## HoPdGa(0001) slab (P-62m)
ML-RPBE results
OH adsorption energy (RPBE): -1.87 eV

## BeB10C4(001) slab (C2)
ML-RPBE results
ΔE_H (RPBE): -0.73 eV

## Sc3B3N (R-3m), (11-23) surface
ML-RPBE results
ΔE_N (RPBE): -2.48 eV

## TlCo3Mo10S26(10-10) slab (P6_3/m)
ML-RPBE results
OH adsorption energy (RPBE): -0.49 eV

## Co6Pd16As7 (I4/mmm), (100) surface
ML-RPBE results
ΔE_H (RPBE): -0.34 eV

## Co2Pt3(105) slab (I4/mmm)
ML-r²SCAN results
energy of hydrogen adsorption with the regularized-restored SCAN (r²SCAN) functional: -0.53 eV

## Sc2GaSi(001) slab (Amm2)
ML-RPBE results
CO adsorption energy (RPBE): -1.18 eV

## BaSrAu(101) slab (C2/m)
ML-RPBE results
ΔE_H (RPBE): -0.36 eV

## TaVMoFe(110) slab (F-43m)
ML-r²SCAN results
energy of oxygen adsorption with the regularized-restored SCAN (r²SCAN) functional: -2.56 eV

## RhTi3Te6(11-26) slab (R-3)
ML-RPBE results
ΔE_O (RPBE): -0.63 eV

## TaV2Al4(001) slab (I4/mmm)
ML-RPBE results
CO adsorption energy (RPBE): -1.81 eV

## Ti3NbZn2C2(0001) slab (P3m1)
an ML model of the study of adsorption in HSE06+D4 (starting from r2SCAN's structures) results
E_ads of OH (HSE06+D4): -2.88 eV

## Mn3AlC2(0001) slab (P6_3/mmc)
ML-r²SCAN results
energy of fluorine adsorption with the regularized-restored SCAN (r²SCAN) functional: -1.68 eV

## ZrRh2Ge2 (I4/mmm), (103) surface
ML-RPBE results
ΔE_O (RPBE): -0.70 eV

## Sc3Rh4Al (P4/nmm), (001) surface
an ML model of the study of adsorption in HSE06+D4 (starting from r2SCAN's structures) results
E_ads of OH (HSE06+D4): -1.68 eV

## Ag2FeGaTe4 (P-4m2), (001) surface
ML-r²SCAN results
energy of oxygen adsorption with the regularized-restored SCAN (r²SCAN) functional: 1.69 eV

## Ba2Pt2O7(111) slab (Fd-3m)
ML-RPBE results
ΔE_Cl (RPBE): -0.44 eV

## LaCo5(11-22) slab (P6/mmm)
ML-RPBE results
ΔE_H (RPBE): -0.57 eV

## AcNbO4(001) slab (I4_1/a)
ML-RPBE results
ΔE_H (RPBE): 1.38 eV

## Ta3WRu(130) slab (Cmcm)
ML-RPBE results
ΔE_H (RPBE): -0.87 eV

## RbMo3Se3 (P63/m), (10-10) surface
ML-RPBE results
CO adsorption energy (RPBE): -0.20 eV

## Cu2GeTe3 (Cc), (010) surface
an ML model of the study of adsorption in HSE06+D4 (starting from r2SCAN+rVV10's structures) results
HSE06+D4 adsorption energy of sulfur: 0.26 eV

## Ca3Ni4Si4(110) slab (I-43m)
an ML model of the study of adsorption in HSE06 (starting from r2SCAN's structures) results
hybrid-DFT (HSE06) adsorption energy for *O: -1.86 eV

## Mn6Co5NiIr3(001) slab (P2_12_12)
ML-RPBE results
CO adsorption energy (RPBE): -1.81 eV

## Ba10In2Rh3N7 (I-4m2), (112) surface
ML-RPBE results
ΔE_O (RPBE): -1.20 eV

## Ti2Re3SiAsAu3(0001) slab (R-3m)
ML-RPBE results
ΔE_H (RPBE): 0.24 eV

## CrNiGe (I4/mmm), (114) surface
ML-RPBE results
ΔE_H (RPBE): -0.46 eV

## Os3Rh(001) slab (Pmmn)
an ML model of the study of adsorption in HSE06 (starting from r2SCAN+rVV10's structures) results
hybrid-DFT (HSE06) adsorption energy for *S: -2.56 eV

## W7GeSi4(102) slab (P4/nmm)
ML-RPBE results
OH adsorption energy (RPBE): -0.95 eV

## wakefieldite (yttrium orthovanadate), (101)-oriented surface
an ML model of the study of adsorption in HSE06 (starting from r2SCAN's structures) results
hybrid-DFT (HSE06) adsorption energy for *H: 0.11 eV

## Co4Ge3P(011) slab (P-1)
ML-RPBE results
ΔE_O (RPBE): 0.42 eV

## NbV2Pd9(103) slab (P4/mmm)
an ML model of the study of adsorption in HSE06+D4 (starting from r2SCAN's structures) results
E_ads of CH3 (HSE06+D4): 0.09 eV